Surrogate-model predictions

ML-estimated r2SCAN+rVV10 run on Cu15Si4(110) [I-43d]/SrTl(110) [Pm-3m] interface finished: work of separation (WoS) = 2 J/m2
ML-estimated r2SCAN+rVV10 run on Pm-3m ZrRu(110) on P4/mmm TaRu(110) finished: work of separation (WoS) = 4.74 J/m2